ML estimates for possibly hypothetical materials (not calculations).

[ML-r²SCAN+rVV10] rhombohedral AlCu₅S₄(10-11) slab in No. 160, from the bulk band edges: VBM depth below vacuum = 4.96 eV
[ML-HSE06] AgTaO(SnO3)2 in Cmcm, (100) surface, from the bulk band edges: VBM depth below vacuum = 6.76 eV